Predictions of a model fitted to DFT (not first-principles results)

Q: What does ML-r2SCAN+rVV10 give for an Al(100)/SrTiO₃(110) junction, fit 4 (remark: this method failed a lab check)?
A: The work of interfacial separation is 1.34 J m-2.

Q: What does ML-r2SCAN+rVV10 give for F-43m InP(110) on Pbcn V2C(111) (remark: this method failed a lab check)?
A: The work of interfacial separation is 2.84 J m-2.

Q: What does ML-r2SCAN+rVV10 give for an Ag₂SiS₃(001)/PtO₂(110) junction (remark: this method failed a lab check)?
A: The work of interfacial separation is 1.13 J m-2.

Task: estimate the ML-r2SCAN+rVV10 result for a NbSi₂(10-10)/Rb₂S(111) junction (remark: this method failed a lab check).
Answer: work of interfacial separation 0.80 J m-2

Q: What does ML-r2SCAN+rVV10 give for a Co₂MnSi(111)/Sc₂S₃(001) junction (remark: this method failed a lab check)?
A: The work of interfacial separation is 2.03 J m-2.

Q: What does ML-r2SCAN+rVV10 give for a BaNiF₆(11-20)/InGaAs₂(100) [zincblende (110)] junction (remark: this method failed a lab check)?
A: The work of interfacial separation is 1.05 J m-2.

Task: estimate the ML-r2SCAN+rVV10 result for Fm-3m InTe(111) on P4/mmm BaNb4O6(100), fit 3 (remark: this method failed a lab check).
Answer: work of interfacial separation 1.57 J m-2

Q: What does ML-r2SCAN+rVV10 give for a SnO₂(100)/trigonal Si₃N₄(10-10) junction (remark: this method failed a lab check)?
A: The work of interfacial separation is 2.62 J m-2.